Approximate values from a learned model for real and hypothetical materials (not simulated directly)

With ML-r²SCAN+U, we obtain for Cu5O4 [P4/mbm, #127] a widest phonon gap of 25 cm-1. With ML-r²SCAN shifted to the HSE06 gap, we obtain for MnAu2F12 [C2/c] an estimated onset above band gap of 0.076 eV. Calculations on PtFe2BeB5 [Imm2] with ML-r²SCAN yield a density of 8.33 g/cm³. Calculations on CoAl7MnZr9 [Imma, #74] with ML-r²SCAN yield a least unscreened plasma energy over polarisations of 1.65 eV. Calculations on MgP2Zn [Fm-3m, #225] with ML-r²SCAN yield a states at Fermi level with spin-orbit coupling of 0.238 per eV per atom. Calculations on Ga6Ca2P [P-3m1, #164] with ML-r²SCAN yield a reflectance (633 nm) of 64.0 %. With ML-r²SCAN, we obtain for BiSnIn4 [Pmmn, #59] a cohesive energy with spin-orbit coupling of 2.26 eV/atom. With ML-r²SCAN+U, we obtain for PtNiF6 [P-31c, #163] a universal anisotropy index of 0.57. With ML-r²SCAN, we obtain for Pt2MoTa [P4/mmm, #123] an interband ε2 (1.25 eV) of 36.6. With ML-r²SCAN+rVV10, we obtain for TcTl2I6 [P21/c, #14] a minimum lattice thermal conductivity of 0.211 W/(m K). With ML-r²SCAN, we obtain for TmCo4Pt8 [I4/mmm] an interband ε2 (1.25 eV) of 41.5. Calculations on CaTiO3 [Pnma] with ML-r²SCAN with spin–orbit coupling yield a valence spin splitting coefficient α of 0.0000 eV Å. Calculations on amorphous Si28Te44Se28 with ML-r²SCAN+rVV10 (remark: a learned potential made the glass) yield a mean coordination of 2.6. Calculations on Al2ZnAgSr [P42/mmc, #131] with ML-r²SCAN yield a cohesive energy with spin-orbit coupling of 2.92 eV/atom. With ML-r²SCAN+rVV10, we obtain for the H-phase Ti2AlN (10-10)/tetragonal Hf2Ge (101) interface a contact potential of 0.50 eV. With ML-r²SCAN, we obtain for Mg2Zr2Sc5Ga16Co3 [P3m1] an interband ε2 (1 eV) of 36.1. Calculations on Ba2GdPaO6 [Fm-3m] with ML-r²SCAN shifted to the HSE06 gap yield a Abbe number of 46.2. Calculations on Zn16FePd2 [R3m, #160] with ML-r²SCAN yield an elastic constant (C44) of 44.5 GPa. With ML-r²SCAN, we obtain for GaScMg2O5 [Imma, #74] a distance to the next conduction band of 1.15 eV. With ML-r²SCAN+U shifted to the HSE06 gap, we obtain for Co3B2O6 [P-1, #2] a refractive index at long wavelengths of 1.84. With ML-r²SCAN, we obtain for Sr18NiAg16P3Pd [P-4m2, #115] a permittivity at 633 nm (ε2) of 11.3. With ML-r²SCAN+rVV10 with HSE06 band edges, we obtain for an oxygen substitutional on phosphorus in AuK2P [Cmcm, #63] (at the allowed chemical potentials that minimize its formation energy) (remark: further charges may be stable) a formation energy with Fermi level at valence band top (charge +1) of 1.32 eV. With ML-r²SCAN, we obtain for RhIrSn3NiMn3 [P3m1, #156] a bulk over shear modulus of 2.59. Calculations on K3Cs2Cl5 [C2/m, #12] with ML-r²SCAN+rVV10 yield a hole density of states mass of 7.7 m_e. With ML-r²SCAN with spin–orbit coupling, we obtain for CaGe3S4 [Pm, #6] a valence spin splitting coefficient α of 0.2091 eV Å. With ML-r²SCAN, we obtain for URbSiAsO8 [P-1, #2] an elastic constant (C13) of 19 GPa. With ML-r²SCAN+rVV10, we obtain for Mo2Au2ZnTe5 [C2/m, #12] a cohesive energy of 3.56 eV/atom. Calculations on Hg0.375Cd0.625S0.3125Te0.6875/Cd0.4375Mg0.5625Te on CdTe(001) with ML-HSE06 with spin–orbit coupling yield an estimated first layer's gap of 0.457 eV. With ML-r²SCAN+rVV10, we obtain for the orthorhombic Ag3Sn (001)/cubic Fe (110) interface a contact potential of -0.61 eV. With ML-r²SCAN, we obtain for In3V2Al3Li8S16 [P1, #1] a largest shear d of 11.4 pC/N. With ML-r²SCAN, we obtain for Ag15Ge [P-6m2, #187] a resistivity times mean free path along best axis of 12.8 ×10⁻¹⁶ Ω m². Calculations on Ni15TcMn5TaLa2 [P1, #1] with ML-r²SCAN yield a mean interband ε2 from 800 to 2500 nm of 51.6.